A fitted model's guesses (not first-principles results).

With an ML model of a learned potential, we obtain for Te66Ge15Se11Sb8 glass a density of 5.4 g/cm³.
With an ML model of a learned potential, we obtain for Al2O3-Ta2O5 glass (molar ratio 70:30) a density of 4.8 g/cm³.
Calculations on Si0.9Sc0.1O1.06N0.59 glass with an ML model of a learned potential yield a density of 2.7 g/cm³.
Calculations on Al2O3-SiO2-La2O3 glass (molar ratio 41.7:48.5:9.8) with an ML model of a learned potential yield a density of 3.2 g/cm³.
Calculations on Al2O3-GeO2-Sc2O3 glass (molar ratio 44.8:40:15.2) with an ML model of a learned potential yield a density of 3.4 g/cm³.
With an ML model of a learned potential, we obtain for amorphous Al62As38 oxynitride with 28% N a density of 3.6 g/cm³.
Calculations on amorphous Si67Al28Ta5 oxide with an ML model of a learned potential yield a density of 2.6 g/cm³.
With an ML model of a learned potential, we obtain for Se34Si27Ga20Ge10S9 glass a density of 3.9 g/cm³.